# Properties predicted by machine learning (not simulated directly)

We ran ML-r²SCAN with HSE06's shift on amorphous Nb41Si31Ta28 oxide (remark: a learned potential made the glass; this method failed a lab check) and found that its estimated Tauc band gap is 4.5 eV.
When a-GaSbSeS (atomic ratio Ga:Sb:Se:S = 20:41:17:22) is calculated with ML-r²SCAN with HSE06's shift (remark: a learned potential made the glass; this method failed a lab check), the estimated Tauc band gap is 0.6 eV.
We ran ML-r²SCAN with HSE06's shift on a-La–Sn–O (21.8 at.% La, 15.2 at.% Sn and 63 at.% O) (remark: a learned potential made the glass; this method failed a lab check) and found that its estimated Tauc band gap is 3.9 eV.
We ran ML-r²SCAN with HSE06's shift on a-Al–Ba–Sc–O (23.2 at.% Al, 11 at.% Ba, 8 at.% Sc and 57.8 at.% O) (remark: a learned potential made the glass; this method failed a lab check) and found that its estimated Tauc band gap is 5.5 eV.